# Predictions of a model fitted to DFT for known or invented materials

Calculations on As<sub>2</sub>Cs<sub>2</sub>InLi [P2<sub>1</sub>] (300 K) with ML-r²SCAN+rVV10 yield a lattice thermal conductivity without isotope scattering of 1.04 W/mK.
With ML-DFT (r2SCAN), we obtain for As<sub>4</sub>Li<sub>2</sub>O<sub>11</sub> [R-3c] (300 K) a lattice thermal conductivity without isotope scattering of 6.5 W/mK.
Calculations on C<sub>6</sub>H<sub>6</sub>BrNO<sub>2</sub> [P2<sub>1</sub>/c] (300 K) with ML-DFT (r2SCAN) yield a lattice thermal conductivity without isotope scattering of 1.37 W/mK.
Calculations on Bi<sub>2</sub>FePdTi<sub>2</sub> [I-42d] with ML-DFT (r2SCAN) yield a direction-averaged phonon thermal conductivity of the isotopically pure crystal at room temperature from the Boltzmann transport equation with r2SCAN of 6.6 W/mK.
With ML-DFT (r2SCAN), we obtain for FeMnO<sub>4</sub>Y [P6<sub>3</sub>] (300 K) a lattice thermal conductivity without isotope scattering of 3.4 W/mK.
Calculations on AsB<sub>2</sub>P [P-4m2] (temperature: 300) with ML-DFT (r2SCAN) yield a direction-averaged phonon thermal conductivity of the isotopically pure crystal at room temperature from the Boltzmann transport equation with r2SCAN of 323 W/mK.
Calculations on O<sub>6</sub>TlY<sub>3</sub> [Cmc2<sub>1</sub>] with ML-DFT (r2SCAN) yield a direction-averaged phonon thermal conductivity of the isotopically pure crystal at room temperature from the Boltzmann transport equation with r2SCAN of 3.4 W/mK.
With ML-DFT (r2SCAN), we obtain for Ba<sub>4</sub>O<sub>6</sub>Zr [R-3c] a direction-averaged phonon thermal conductivity of the isotopically pure crystal at room temperature from the Boltzmann transport equation with r2SCAN of 2.08 W/mK.
Calculations on Al<sub>6</sub>Pb<sub>3</sub>S<sub>8</sub>Se<sub>4</sub> [P4<sub>1</sub>2<sub>1</sub>2] (temperature: 300) with ML-DFT (r2SCAN) yield a direction-averaged phonon thermal conductivity of the isotopically pure crystal at room temperature from the Boltzmann transport equation with r2SCAN of 0.65 W/mK.
Calculations on C<sub>14</sub>H<sub>12</sub>CdO<sub>7</sub> [P1] with ML-r²SCAN+rVV10 yield a direction-averaged phonon thermal conductivity of the isotopically pure crystal at room temperature from the Boltzmann transport equation with r2SCAN of 1.43 W/mK.
Calculations on La2O3 [P21/c] with ML-r²SCAN+rVV10 yield a direction-averaged phonon thermal conductivity of the isotopically pure crystal at room temperature from the Boltzmann transport equation with r2SCAN of 2.71 W/mK.
With ML-r²SCAN+rVV10, we obtain for MgAl2TeSe3 [P1] (at 300 K) a lattice thermal conductivity without isotope scattering of 7.2 W/mK.